PtTe/WSSe monolayer (Se side down) contact by ML-r²SCAN+rVV10 with HSE06 band edges (remark: this method failed a lab check) -> Schottky barrier Φn 1.44 eV
In(001)/phosphorene monolayer contact by ML-r²SCAN+rVV10 with HSE06 band edges (remark: this method failed a lab check) -> Schottky barrier Φn 0.35 eV
monolayer WSSe (S side down) on NiSi2(110) by ML-r²SCAN+rVV10 with HSE06 band edges (remark: this method failed a lab check) -> Schottky barrier Φn 0.87 eV
ZrN(100)/Bi₂Se₃ monolayer contact by ML-r²SCAN+rVV10 with HSE06 band edges (remark: this method failed a lab check) -> Schottky barrier Φn -0.89 eV
monolayer PtTe2 on Ni(111) by ML-r²SCAN+rVV10 with HSE06 band edges (remark: this method failed a lab check) -> Schottky barrier Φn 1.00 eV
As(011̄2)/PdS₂ monolayer contact by ML-r²SCAN+rVV10 with HSE06 band edges (remark: this method failed a lab check) -> Schottky barrier Φn 0.58 eV
monolayer GeSe on Ir(110) by ML-r²SCAN+rVV10 with HSE06 band edges (remark: this method failed a lab check) -> Schottky barrier Φn 0.83 eV
monolayer MoSSe (S side down) on TaC(100) by ML-r²SCAN+rVV10 with HSE06 band edges (remark: this method failed a lab check) -> Schottky barrier Φn 0.18 eV
Rh(111)/α-In₂Se₃ monolayer (octahedral In down) contact by ML-r²SCAN+rVV10 with HSE06 band edges (remark: this method failed a lab check) -> Schottky barrier Φn -0.31 eV
monolayer MoSSe (Se side down) on Cd(10-10) by ML-r²SCAN+rVV10 with HSE06 band edges (remark: this method failed a lab check) -> Schottky barrier Φn 0.68 eV
monolayer SnS2 on Bi(0001) by ML-r²SCAN+rVV10 with HSE06 band edges (remark: this method failed a lab check) -> Schottky barrier Φn 0.20 eV
Os(0001)/PdSe₂ monolayer contact by ML-r²SCAN+rVV10 with HSE06 band edges (remark: this method failed a lab check) -> Schottky barrier Φn 1.10 eV
Mo(100)/h-BN monolayer contact by ML-r²SCAN+rVV10 with HSE06 band edges (remark: this method failed a lab check) -> Schottky barrier Φn 1.91 eV
monolayer ZrS3 on Cu(110) by ML-r²SCAN+rVV10 with HSE06 band edges (remark: this method failed a lab check) -> Schottky barrier Φn 0.22 eV
NbS₂/WS₂ monolayer contact by ML-r²SCAN+rVV10 with HSE06 band edges (remark: this method failed a lab check) -> Schottky barrier Φn 1.98 eV
Re(101̄0)/PbI₂ monolayer contact by ML-r²SCAN+rVV10 with HSE06 band edges (remark: this method failed a lab check) -> Schottky barrier Φn -0.14 eV
monolayer MoTe2 on Rh(100) by ML-r²SCAN+rVV10 with HSE06 band edges (remark: this method failed a lab check) -> Schottky barrier Φn 0.79 eV
Zr(0001)/phosphorene monolayer contact by ML-r²SCAN+rVV10 with HSE06 band edges (remark: this method failed a lab check) -> Schottky barrier Φn 0.80 eV
Bi(0001)/SnS monolayer contact by ML-r²SCAN+rVV10 with HSE06 band edges (remark: this method failed a lab check) -> Schottky barrier Φn 1.00 eV
ZrSiS/α-In₂Se₃ monolayer (octahedral In down) contact by ML-r²SCAN+rVV10 with HSE06 band edges (remark: this method failed a lab check) -> Schottky barrier Φn -0.18 eV
CoSi₂(110)/WSi₂N₄ monolayer contact by ML-r²SCAN+rVV10 with HSE06 band edges (remark: this method failed a lab check) -> Schottky barrier Φn 1.78 eV
TaN(100)/MoSi₂N₄ monolayer contact by ML-r²SCAN+rVV10 with HSE06 band edges (remark: this method failed a lab check) -> Schottky barrier Φn -0.15 eV
Ir(100)/Bi₂Se₃ monolayer contact by ML-r²SCAN+rVV10 with HSE06 band edges (remark: this method failed a lab check) -> Schottky barrier Φn -0.50 eV
AuAl₂(111)/MoSe₂ monolayer contact by ML-r²SCAN+rVV10 with HSE06 band edges (remark: this method failed a lab check) -> Schottky barrier Φn 0.64 eV